Properties predicted by machine learning for real and hypothetical materials (not simulated directly).

ML-r2SCAN+rVV10 run on GaS4ThY4 (P-62m, No. 189), single Ga ↔ Th site swap, charge: 0 finished: energy to exchange two nearby atoms = 4.26 eV
ML-r2SCAN+rVV10 with HSE06 band edges run on Sr3GeO(010) (Pnma)/InGaO3(10-12) (P6_3/mmc) finished: valence offset (film less substrate) = 3.87 eV
ML-DFT (r2SCAN) run on V3NbIn2C2 (P3m1) finished: plasma frequency = 3.13 eV
ML-DFT (r2SCAN) run on glassy Hf0.52La0.48O0.48N0.85 (remark: a learned potential made the glass) finished: static dielectric constant = 26.0
ML-DFT (PBEsol) run on B4BaC3Ce3Sb (P4mm, No. 99), (101) surface finished: work function = 2.62 eV
ML-r2SCAN+rVV10 with HSE06 band edges run on I-42d AgAlS2(101) on Cmc21 Ag2GeS3(010) finished: valence offset (film less substrate) = -0.54 eV
ML-DFT (r2SCAN) run on AsNiSc2 (Cmcm, No. 63) finished: plasma frequency = 3.03 eV
ML-r2SCAN+rVV10 with HSE06 band edges run on Pm-3m KHgF3(110) on Pca21 HfO2(110) finished: valence offset (film less substrate) = 0.33 eV